Machine-learning estimates for possibly hypothetical materials (not simulated directly)

With ML-DFT (r2SCAN), we obtain for the (311) surface of ZrSn2O6 (space group Pbcn) an ionization potential of 7.0 eV.